Surrogate-model predictions

With estimated r2SCAN+rVV10, we obtain for hexagonal TaB2 (0001) on cubic HfO2 (111) (remark: this method failed a lab check: work of separation) a work of separation per unit area of 1.8 J m-2.

Calculations on hexagonal ZnO (0001)B on trigonal Pr2O3 (0001) with estimated r2SCAN+rVV10 yield a work of separation per unit area of 1.9 J m-2.

With estimated r2SCAN+rVV10, we obtain for hexagonal ThNi2 (10-10) on cubic RuAl (100) a work of separation per unit area of 5.2 J m-2.

With estimated r2SCAN+rVV10, we obtain for tetragonal In (110) on orthorhombic AlInN2 (010) [wurtzite (10-10)] (remark: this method failed a lab check: work of separation) a work of separation per unit area of 1.6 J m-2.

With estimated r2SCAN+rVV10, we obtain for Pm-3m TmIn3(100) on F-43m Li2AgSb(110) (remark: this method failed a lab check: work of separation) a work of separation per unit area of 1.2 J m-2.

With estimated r2SCAN+rVV10, we obtain for P213 CoSi(111) on P-3m1 SnS2(0001) (remark: this method failed a lab check: work of separation) a work of separation per unit area of 2 J m-2.

With estimated r2SCAN+rVV10, we obtain for hexagonal Ti2GaC (0001) on tetragonal CuBSe2 (101) (remark: this method failed a lab check: work of separation) a work of separation per unit area of 3 J m-2.

Calculations on cubic ZrC (100) on rhombohedral KPrS2 (10-14) with estimated r2SCAN+rVV10 (remark: this method failed a lab check: work of separation) yield a work of separation per unit area of 0.6 J m-2.

With estimated r2SCAN+rVV10, we obtain for I4/mmm In(101) on P-3c1 Mg4Ta2O9(0001) (remark: this method failed a lab check: work of separation) a work of separation per unit area of 0.6 J m-2.

Calculations on rhombohedral BaGeF6 (01-12) on orthorhombic Cd2GeAs4 (001) with estimated r2SCAN+rVV10 yield a work of separation per unit area of 0.3 J m-2.

With estimated r2SCAN+rVV10, we obtain for cubic KH (100) on cubic CdF2 (111) a work of separation per unit area of 0.5 J m-2.

With estimated r2SCAN+rVV10, we obtain for tetragonal CaWO4 (001) on rhombohedral Ga2O3 (01-12) a work of separation per unit area of 1.7 J m-2.